Surrogate-model predictions

| Formula | Theory | Separation work [J/m^2] |
|---|---|---|
| Pm-3m BaSnO3(100) on Pnma PbCl2(100) | estimated r2SCAN+rVV10 | 0.6 |